| Formula | Space group | Case | Method | Result |
|---|---|---|---|---|
| Cu12 Si6 Sr2 Y1 | I4/mcm, no. 140 | (100) surface plane | an ML model of the study of adsorption in HSE06 (starting from r2SCAN's structures) | CO adsorption energy (HSE06) -1.19 eV |
| Ca3 Ni1 O4 | Cmmm, no. 65 | (201) surface plane | an ML model of the study of adsorption in HSE06 (starting from r2SCAN's structures) | ΔE_Cl* (HSE06) 0.10 eV |
| La2Cu3ZnAl4 | P-4m2 | (114) surface | an ML model of the study of adsorption in HSE06+D4 (starting from r2SCAN's structures) | adsorption energy E_ads of NH₃ calculated using HSE06 with the D4 dispersion correction -1.02 eV |
| Al2 Ga4 Sr1 | Immm, no. 71 | (011) surface plane | ML-r2SCAN | E_ads(O) from r2SCAN -1.38 eV |
| Ge2 Ni1 Pt1 | P3̄m1, no. 164 | (101̄0) surface plane | ML-RPBE | C adsorption energy (RPBE) 3.84 eV |
| Be3 Mg2 Se4 Te2 Zn1 | P1̄, no. 2 | (010) surface plane | an ML model of the study of adsorption in HSE06 (starting from r2SCAN's structures) | ΔE_S* (HSE06) 0.38 eV |
| As1 Pt1 Sr1 | P6₃/mmc, no. 194 | (112̄3) surface plane | ML-BEEF-vdW, on RPBE's structures | ΔE_ads of H* (DFT, BEEF-vdW) -0.23 eV |
| Be1 Ca2 P4 Zn3 | C2/m, no. 12 | (100) surface plane | an ML model of the study of adsorption in HSE06+D4 (starting from r2SCAN's structures) | adsorption energy E_ads of CO calculated using HSE06 with the D4 dispersion correction -0.65 eV |
| Sr1 Tb2 Te4 | Pnma, no. 62 | (100) surface plane | an ML model of the study of adsorption in HSE06+D4 (starting from r2SCAN's structures) | O adsorption energy (HSE06+D4) 0.71 eV |
| Ni3 Pd1 Pt4 Si8 | Cmcm, no. 63 | (010) surface plane | ML-RPBE | H adsorption energy (RPBE) -0.39 eV |
| TaFe2 | C2/m | (20-1) surface | an ML model of the study of adsorption in HSE06 (starting from r2SCAN's structures) | ΔE_S* (HSE06) -2.97 eV |
| B1 Fe1 Ni2 | Pnma, no. 62 | (110) surface plane | an ML model of the study of adsorption in HSE06+D4 (starting from r2SCAN's structures) | adsorption energy E_ads of CO calculated using HSE06 with the D4 dispersion correction -2.01 eV |
| CoP | Pnma | (011) surface | ML-RPBE | CO adsorption energy (RPBE) -0.75 eV |
| Co5 Si1 Ti1 Zn2 | Cmcm, no. 63 | (021) surface plane | ML-RPBE | N adsorption energy (RPBE) -0.91 eV |
| Al1 Pd4 Sb1 | Pnma, no. 62 | (001) surface plane | ML-r2SCAN | E_ads(H) from r2SCAN -0.42 eV |
| Ca3ZnSi2 | I-4 | (114) surface | ML-r2SCAN | E_ads(H) from r2SCAN -0.69 eV |
| As2 Cd1 La1 Ni1 | I4̄m2, no. 119 | (001) surface plane | ML-RPBE | CO adsorption energy (RPBE) -0.50 eV |
| Mo2 O6 S1 | P4₂/mnm, no. 136 | (001) surface plane | ML-RPBE | H adsorption energy (RPBE) -0.26 eV |
| tricopper phosphide | Pm3̄m, no. 221 | (111) surface plane | ML-r2SCAN | E_ads(H) from r2SCAN -0.41 eV |
| TiMo2Ga2B2 | P63/mmc | (11-20) surface | ML-r2SCAN | E_ads(H) from r2SCAN -0.86 eV |
| Ga2 O7 Si2 | C2/c, no. 15 | (111̄) surface plane | ML-r2SCAN | r2SCAN-calculated adsorption energy E_ads for NH₃ -1.68 eV |
| AlMgP | C2/m | (100) surface | an ML model of the study of adsorption in HSE06 (starting from r2SCAN+rVV10's structures) | ΔE_Cl* (HSE06) -1.45 eV |
| Mn7SnSe9 | Pmmn | (001) surface | an ML model of the study of adsorption in HSE06 (starting from r2SCAN+rVV10's structures) | ΔE_S* (HSE06) 0.41 eV |
| La2 O5 Ra1 Zn1 | I4/mcm, no. 140 | (112) surface plane | ML-r2SCAN | E_ads(H) from r2SCAN 0.11 eV |